Q: What does ML-r²SCAN give for monoclinic Cs3K2ReS6 in C2/m, no. 12?
A: The predicted least direct gap with spin-orbit coupling is 1.13 eV.